| Compound | Symmetry | Case | Method | Remark | Result |
|---|---|---|---|---|---|
| SiC | P63mc | P on Si's site | an ML model of the study of a defect (r2SCAN, against HSE06's band edges) | further charges may be stable | energy of formation of the defect with the Fermi energy at the gap centre, in the growth limit that favours it 0.1 eV |
| Sn<sub>3</sub>WO<sub>6</sub> | C2/c, monoclinic | Zn interstitial | an ML model of the study of a defect (r2SCAN+rVV10, against HSE06's band edges) | further charges may be stable | energy of formation of the defect with the Fermi energy at the gap centre, in the growth limit that favours it 1.4 eV |
| LuYS<sub>3</sub> | Cmcm, orthorhombic | interstitial Y, defect formation energy minimized over growth conditions | ML-r2SCAN with HSE06 band edges | further charges may be stable | ΔH<sub>f</sub> (E<sub>F</sub> = E<sub>VBM</sub> + E<sub>g</sub>/2) 1.0 eV |
| K<sub>2</sub>CuAlP<sub>2</sub> | P-4m2, tetragonal | As at the P position, defect formation energy minimized over growth conditions | ML-r2SCAN with HSE06 band edges | further charges may be stable | ΔH<sub>f</sub> (E<sub>F</sub> = E<sub>VBM</sub> + E<sub>g</sub>/2) 0.0 eV |
| ordered inverse spinel magnesium gallate | P4<sub>1</sub>22, tetragonal | F at the O position, defect formation energy minimized over growth conditions | ML-r2SCAN with HSE06 band edges | further charges may be stable | ΔH<sub>f</sub> (E<sub>F</sub> = E<sub>VBM</sub> + E<sub>g</sub>/2) -0.5 eV |
| Fr<sub>6</sub>Ge<sub>2</sub>O<sub>7</sub> | P2<sub>1</sub>/c, monoclinic | O vacancy, defect formation energy minimized over growth conditions | ML-r2SCAN with HSE06 band edges | further charges may be stable | ΔH<sub>f</sub> (E<sub>F</sub> = E<sub>VBM</sub> + E<sub>g</sub>/2) 0.2 eV |
| Ba<sub>6</sub>SrZr(BO<sub>3</sub>)<sub>6</sub> | R-3, rhombohedral | P at the O position, defect formation energy minimized over growth conditions | ML-r2SCAN with HSE06 band edges | further charges may be stable | ΔH<sub>f</sub> (E<sub>F</sub> = E<sub>VBM</sub> + E<sub>g</sub>/2) 3.0 eV |
| RaTiO<sub>3</sub> | C2/c, monoclinic | Ra vacancy, defect formation energy minimized over growth conditions | ML-r2SCAN with HSE06 band edges | further charges may be stable | ΔH<sub>f</sub> (E<sub>F</sub> = E<sub>VBM</sub> + E<sub>g</sub>/2) 1.8 eV |
| Sr2GaSiP | P21/m | Cl on Si's site, in the growth that favours it most | ML-r2SCAN+rVV10 with HSE06 band edges | further charges may be stable | ΔH<sub>f</sub> (E<sub>F</sub> = E<sub>VBM</sub> + E<sub>g</sub>/2) 1.1 eV |
| lithium fluoride | P6<sub>3</sub>mc, hexagonal | Pr at the Li position | an ML model of the study of a defect (r2SCAN, against HSE06's band edges) | further charges may be stable | energy of formation of the defect with the Fermi energy at the gap centre, in the growth limit that favours it 0.3 eV |
| HgMgSe2 | Pna21 | interstitial Se, in the growth that favours it most | ML-r2SCAN+rVV10 with HSE06 band edges | further charges may be stable | ΔH<sub>f</sub> (E<sub>F</sub> = E<sub>VBM</sub> + E<sub>g</sub>/2) 1.3 eV |
| KAsTeS | Cc, monoclinic | interstitial S, defect formation energy minimized over growth conditions | ML-r2SCAN+rVV10 with HSE06 band edges | further charges may be stable | ΔH<sub>f</sub> (E<sub>F</sub> = E<sub>VBM</sub> + E<sub>g</sub>/2) 0.8 eV |
| K<sub>4</sub>NpO<sub>5</sub> | P-1, triclinic | Sr at the K position, defect formation energy minimized over growth conditions | ML-r2SCAN with HSE06 band edges | further charges may be stable | ΔH<sub>f</sub> (E<sub>F</sub> = E<sub>VBM</sub> + E<sub>g</sub>/2) -0.3 eV |
| CuZn<sub>2</sub>AlTe<sub>4</sub> | I-42m, tetragonal | Nd at the Te position, defect formation energy minimized over growth conditions | ML-r2SCAN+rVV10 with HSE06 band edges | further charges may be stable | ΔH<sub>f</sub> (E<sub>F</sub> = E<sub>VBM</sub> + E<sub>g</sub>/2) 3.9 eV |
| Ag<sub>2</sub>BeSiSe<sub>4</sub> | I-4, tetragonal | Al at the Be position, defect formation energy minimized over growth conditions | ML-r2SCAN with HSE06 band edges | further charges may be stable | ΔH<sub>f</sub> (E<sub>F</sub> = E<sub>VBM</sub> + E<sub>g</sub>/2) 0.6 eV |
| Cd<sub>2</sub>ZnTe<sub>3</sub> | Cc, monoclinic | Al at the Zn position, defect formation energy minimized over growth conditions | ML-r2SCAN+rVV10 with HSE06 band edges | further charges may be stable | ΔH<sub>f</sub> (E<sub>F</sub> = E<sub>VBM</sub> + E<sub>g</sub>/2) -0.1 eV |